Estimates, from a fitted model

Among its properties, Gd5B6Sb4 has an ML-estimated bulk modulus of 90 GPa.
Here, CdBa2Si2O7 has an ML-estimated band gap E_g of 5.1 electron-volts.
Subject: orthorhombic Nb6As11 (Pccn) ML-estimated formation energy
Hi, the value is -0.63 eV/at..
The tabulated ML-estimated energy gap of Cu0.88Ga0.815Ge0.153Si0.017S2 is 2.20 electronvolts.
Y2GeS5 is characterized by an ML-estimated enthalpy of formation ΔH_f of -1.8 eV per atom.
entry: AgIn0.6Al0.4Se2 | ML-estimated band gap | 1.61 electronvolts
fwiw the ML-estimated modulus of compression of V4H4BrNO6 is 47 gigapascals
% orthorhombic HgCuTmSe3 (Pnma): ML-estimated direct gap = 1.4 eV
Students should remember that Na2INO3 has an ML-estimated volume per atom V₀ of 17.38 Å³ per atom.
Re: ML-estimated α_L of MgGe2
It's 13 10⁻⁶/K.
-- ML-estimated bandgap of Gd0.14Sc1.86Se3 is 1.56 eV
Figure 3. Structure of Cu0.69Pt0.31O, whose ML-estimated band-gap energy is 1.43 electronvolts.